1. Na<sub>14</sub>Cd<sub>2</sub>O<sub>9</sub> (P-3, No. 147), Na-site Mg, optimal growth conditions for forming the defect: ML-r2SCAN with HSE06 band edges (remark: further charges may be stable) formation energy (E<sub>F</sub> = E<sub>g</sub>/2) 0.04 eV
2. GeSi2As3 (C2/m), Sn on As's site, in the growth that favours it most: ML-r2SCAN+rVV10 with HSE06 band edges (remark: further charges may be stable) formation energy (E<sub>F</sub> = E<sub>g</sub>/2) 0.79 eV
3. CdInPSe (R3m, No. 160), In-site Al, optimal growth conditions for forming the defect: ML-r2SCAN+rVV10 with HSE06 band edges (remark: further charges may be stable) formation energy (E<sub>F</sub> = E<sub>g</sub>/2) 0.12 eV
4. CsMg<sub>4</sub>BiSb<sub>2</sub> (P4/mmm, No. 123), Bi-on-Mg antisite, optimal growth conditions for forming the defect: ML-r2SCAN+rVV10 with HSE06 band edges (remark: further charges may be stable) formation energy (E<sub>F</sub> = E<sub>g</sub>/2) 1.51 eV